Estimates, from a fitted model

For each compound: ML-estimated static permittivity; ML-estimated formation enthalpy [eV/atom]; ML-estimated bandgap [eV]; ML-estimated thermal conductivity [W/(m K)]; ML-estimated Vickers hardness H_V [GPa]
Ba2InNbLa0.0342Nd0.0018O6.054 (space group Fm-3m): 30 -2.95 3.67 3.36 8.8
Pr$_2$MgNiO$_6$: 19 -2.79 1.47 3.31 11.5
Na$_{0.67}$Ag$_{1.33}$MoO$_4$: 9 -1.52 3.32 1.02 2.27
Sr$_2$LaTaO$_6$: 29 -3.43 4.58 1.85 6.8
Ba$_{1.92}$Nd$_{0.04}$Ce$_{0.0168}$La$_{0.0232}$MgGe$_2$O$_7$: 9 -2.74 5.21 1.99 5.5
CaMg$_2$V$_2$Sb$_2$S$_{11}$: 16 -1.00 1.43 0.91 2.11